Surrogate-model predictions (not first-principles results)

[ML-r²SCAN] Cs2La2Zr2WO11 in P-1, triclinic: mean lattice thermal conductivity with one isotope of each element at 300 K by the Boltzmann equation in r2SCAN = 2.28 W/(m K)
[ML-r²SCAN] ordered Zr0.5Ti0.5Si0.5Ge0.5O4 in P2/m, monoclinic, for T = 300 K: isotopically pure lattice thermal conductivity = 8.8 W/(m K)
[ML-r2SCAN+rVV10] LiCeGeTe4 in P21, monoclinic, for T = 300 K: isotopically pure lattice thermal conductivity = 0.78 W/(m K)
[ML-r²SCAN] Ba2ScInO5 in Cmc21, orthorhombic, for T = 300 K: isotopically pure lattice thermal conductivity = 3.06 W/(m K)
[ML-r²SCAN] BaZrTe3 in R3m: mean lattice thermal conductivity with one isotope of each element at 300 K by the Boltzmann equation in r2SCAN = 1.22 W/(m K)
[ML-r²SCAN] CaCd2Sb2 in P-3m1, trigonal: mean lattice thermal conductivity with one isotope of each element at 300 K by the Boltzmann equation in r2SCAN = 1.84 W/(m K)
[ML-r²SCAN] iron tetraphosphide in P21/c, monoclinic: mean lattice thermal conductivity with one isotope of each element at 300 K by the Boltzmann equation in r2SCAN = 33 W/(m K)
[ML-r2SCAN+rVV10] Hg2ZnTe3 in Imm2, orthorhombic, temperature: 300: mean lattice thermal conductivity with one isotope of each element at 300 K by the Boltzmann equation in r2SCAN = 0.84 W/(m K)
[ML-r2SCAN+rVV10] germanium phosphide in R3m, rhombohedral, for T = 300 K: isotopically pure lattice thermal conductivity = 59 W/(m K)
[ML-r²SCAN] AgAlSb4Se8 in F-43m, at 300 K: isotopically pure lattice thermal conductivity = 0.70 W/(m K)
[ML-r²SCAN] Sr3Ge2Sb4 in Fdd2, orthorhombic, for T = 300 K: isotopically pure lattice thermal conductivity = 0.97 W/(m K)
[ML-r²SCAN] GeBPO5 in Pna21, orthorhombic, temperature: 300: mean lattice thermal conductivity with one isotope of each element at 300 K by the Boltzmann equation in r2SCAN = 2.20 W/(m K)
[ML-r²SCAN] LiSi2Sb3Se8S in P42/mmc, tetragonal: mean lattice thermal conductivity with one isotope of each element at 300 K by the Boltzmann equation in r2SCAN = 0.79 W/(m K)
[ML-r2SCAN+U] double perovskite Ca2NiWO6, for T = 300 K: isotopically pure lattice thermal conductivity = 5.4 W/(m K)
[ML-r2SCAN+rVV10] Sc2TeSeS in P1, triclinic, for T = 300 K: isotopically pure lattice thermal conductivity = 3.8 W/(m K)
[ML-r²SCAN] AgMn(SeO4)2 in P21, monoclinic, for T = 300 K: isotopically pure lattice thermal conductivity = 0.94 W/(m K)
[ML-r2SCAN+rVV10] Ag4MgI6 in R-3c, rhombohedral, for T = 300 K: isotopically pure lattice thermal conductivity = 0.286 W/(m K)
[ML-r2SCAN+rVV10] BaAs2 in P21/c, monoclinic: mean lattice thermal conductivity with one isotope of each element at 300 K by the Boltzmann equation in r2SCAN = 0.84 W/(m K)
[ML-r²SCAN] SrSe3O7 in P21/c, monoclinic, for T = 300 K: isotopically pure lattice thermal conductivity = 1.00 W/(m K)
[ML-r²SCAN] Tl4SrU3O12 in Pnma, orthorhombic, for T = 300 K: isotopically pure lattice thermal conductivity = 0.93 W/(m K)
[ML-r2SCAN+rVV10] ordered K0.5Rb0.5HfAgTe3 in P21/m, monoclinic: mean lattice thermal conductivity with one isotope of each element at 300 K by the Boltzmann equation in r2SCAN = 0.66 W/(m K)
[ML-r2SCAN+rVV10] Cu6SnWS8 in F-43m, cubic: mean lattice thermal conductivity with one isotope of each element at 300 K by the Boltzmann equation in r2SCAN = 6.6 W/(m K)
[ML-r2SCAN+rVV10] Tl4Nb2S11 in P1, at 300 K: isotopically pure lattice thermal conductivity = 0.35 W/(m K)
[ML-r2SCAN+rVV10] KBe2AlCd3HgTe8 in Pmn21: mean lattice thermal conductivity with one isotope of each element at 300 K by the Boltzmann equation in r2SCAN = 0.78 W/(m K)